crystal & functional & remark & Young's modulus [GPa] \\
\hline
amorphous carbon-hydrogen (66 at.% C and 34 at.% H, ρ = 2.469 g/cm³) & ML-r2SCAN+rVV10 & a learned potential made the glass & 380 \\
a-Se$_{0.52}$Sb$_{0.26}$As$_{0.22}$ & ML-r2SCAN+rVV10 & a learned potential made the glass & 18 \\
a-Al$_{0.48}$Si$_{0.38}$Ge$_{0.14}$O$_{1.76}$ & ML-r2SCAN+rVV10 & a learned potential made the glass & 90 \\
a-P$_{0.53}$Si$_{0.23}$Y$_{0.12}$Mg$_{0.12}$O$_{2.08}$ & ML-r2SCAN+rVV10 & a learned potential made the glass & 61 \\
a-Bi$_{0.67}$Zr$_{0.33}$O$_{1.67}$ & ML-r2SCAN+rVV10 & a learned potential made the glass & 61 \\
amorphous Al32Co24Nb22P22 alloy (at.%) & ML-DFT-r2SCAN & a learned potential made the glass; the modulus is about 15% above a fully relaxed glass's & 168 \\
a-In$_{0.58}$Zn$_{0.26}$W$_{0.09}$Sn$_{0.07}$O$_{1.54}$ & ML-r2SCAN+rVV10 & a learned potential made the glass & 100 \\
amorphous silicon zirconium oxynitride (Zr/(Si+Zr) = 0.39, N/(N+O) = 0.1) & ML-r2SCAN+rVV10 & a learned potential made the glass & 93 \\
a-Si$_{0.67}$B$_{0.21}$Te$_{0.12}$O$_{1.9}$ & ML-r2SCAN+rVV10 & a learned potential made the glass & 50 \\
amorphous carbon-hydrogen (62 at.% C and 38 at.% H, ρ = 1.477 g/cm³) & ML-r2SCAN+rVV10 & a learned potential made the glass & 59 \\
amorphous As20Mg13Te55Se12 & ML-r2SCAN+rVV10 & a learned potential made the glass & 22 \\
a-Ti$_{0.89}$Sn$_{0.11}$O$_{x}$ & ML-r2SCAN+rVV10 & a learned potential made the glass & 124 \\
amorphous In76Ge20As4 oxide & ML-r2SCAN+rVV10 & a learned potential made the glass & 100 \\
a-Si-Cr (40 at.% Cr, balance Si, ρ = 2.203 g/cm³) & ML-r2SCAN+rVV10 & a learned potential made the glass & 150 \\
amorphous Sb36Ga27Se37 & ML-r2SCAN+rVV10 & a learned potential made the glass & 37 \\
amorphous Ta44Ti38La18 oxide & ML-r2SCAN+rVV10 & a learned potential made the glass & 97 \\
amorphous Bi73Nb19Pb5La3 oxide & ML-r2SCAN+rVV10 & a learned potential made the glass & 47 \\
amorphous B49Al44Zr7 oxide & ML-r2SCAN+rVV10 & a learned potential made the glass & 89 \\
Zr$_{0.77}$Mg$_{0.16}$Ta$_{0.07}$ amorphous alloy & ML-DFT-r2SCAN & a learned potential made the glass; the modulus is about 15% above a fully relaxed glass's & 65 \\
a-In$_{0.54}$Ga$_{0.26}$Sn$_{0.2}$O$_{x}$ & ML-r2SCAN+rVV10 & a learned potential made the glass & 115 \\
Cu$_{0.41}$Fe$_{0.32}$B$_{0.27}$ amorphous alloy & ML-DFT-r2SCAN & a learned potential made the glass; the modulus is about 15% above a fully relaxed glass's & 144 \\
amorphous silicon-carbon-hydrogen (58 at.% Si, 35 at.% C and 7 at.% H, ρ = 2.591 g/cm³) & ML-r2SCAN+rVV10 & a learned potential made the glass & 196 \\
a-In$_{0.71}$Al$_{0.16}$B$_{0.13}$O$_{1.5}$ & ML-r2SCAN+rVV10 & a learned potential made the glass & 106 \\
a-Te$_{0.37}$S$_{0.35}$In$_{0.17}$Ge$_{0.11}$ & ML-r2SCAN+rVV10 & a learned potential made the glass & 26 \\
Co-Nb-Fe amorphous alloy (10 at.% Nb and 10 at.% Fe, balance Co) & ML-DFT-r2SCAN & a learned potential made the glass; the modulus is about 15% above a fully relaxed glass's & 160 \\
amorphous Ta77Zr23 oxide & ML-r2SCAN+rVV10 & a learned potential made the glass & 99 \\
amorphous Zr80Al20 & ML-DFT-r2SCAN & a learned potential made the glass; the modulus is about 15% above a fully relaxed glass's & 82 \\
a-Al$_{0.76}$Bi$_{0.24}$O$_{x}$ & ML-r2SCAN+rVV10 & a learned potential made the glass & 111 \\
amorphous B47La32Fe21 oxide & ML-r2SCAN+rVV10 & a learned potential made the glass & 68 \\
amorphous hafnium silicon barium oxynitride (Si/(Hf+Si+Ba) = 0.3, Ba/(Hf+Si+Ba) = 0.15, N/(N+O) = 0.22) & ML-r2SCAN+rVV10 & a learned potential made the glass & 106 \\
amorphous Se32S68 & ML-r2SCAN+rVV10 & a learned potential made the glass & 11 \\
amorphous Zn67Sn33 oxide & ML-r2SCAN+rVV10 & a learned potential made the glass & 109 \\